SiO₂/HfO₂ (amorphous, oxide dipole layer with Yb/Gd = 75/25) | ML-r²SCAN (remark: a learned potential made the glass; this method failed a lab check; the HfO2 is largely crystalline) | ΔVT: -0.33 V
SiO₂/HfO₂ (amorphous, oxide dipole layer with La/Zr = 50/50) | ML-r²SCAN (remark: a learned potential made the glass; this method failed a lab check; the HfO2 is largely crystalline) | ΔVT: -0.40 V
amorphous SiO2/HfO2 with an oxide layer of 75% Te and 25% Zr | ML-r²SCAN (remark: a learned potential made the glass; this method failed a lab check; the HfO2 is largely crystalline) | ΔVT: -0.72 V
amorphous SiO₂/HfO₂ with a mixed-oxide dipole layer (50% Al, 50% Ti, 3.6×10¹⁴ cations/cm²) | ML-r²SCAN (remark: a learned potential made the glass; this method failed a lab check; the HfO2 is largely crystalline) | ΔVT: 0.08 V
amorphous SiO2/HfO2 with an oxide layer of 50% Ca and 50% Ti | ML-r²SCAN (remark: a learned potential made the glass; this method failed a lab check; the HfO2 is largely crystalline) | ΔVT: -0.44 V
SiO₂/HfO₂ (amorphous, oxide dipole layer with Pr/Ge = 75/25) | ML-r²SCAN (remark: a learned potential made the glass; this method failed a lab check; the HfO2 is largely crystalline) | ΔVT: -0.49 V
SiO₂/HfO₂ (amorphous, oxide dipole layer with Pa/Bi = 75/25) | ML-r²SCAN (remark: a learned potential made the glass; this method failed a lab check; the HfO2 is largely crystalline) | ΔVT: -0.32 V
SiO₂/HfO₂ (amorphous, oxide dipole layer with Tc/Nb = 75/25) | ML-r²SCAN (remark: a learned potential made the glass; this method failed a lab check; the HfO2 is largely crystalline) | ΔVT: -0.19 V